Crystal; Theory; Unrelaxed work of separation [J/m²]
monolayer HfS2 on Nb(110); ML-r2SCAN+rVV10; 2.5
monolayer phosphorene on a Pt(100) electrode; ML-r2SCAN+rVV10; 3.6
monolayer BiOCl on a NbN(100) electrode; ML-r2SCAN+rVV10; 0.8
monolayer α-In2Se3 (tetrahedral In down) on an As(01-12) electrode; ML-r2SCAN+rVV10; 0.3